formula  space group  theory  isochoric specific heat at 298 K [J/(g K)]
Sc8Co  I4/mmm  ML-r²SCAN  0.516
Gd4O3(LaO3)2  P21/c  ML-r²SCAN  0.302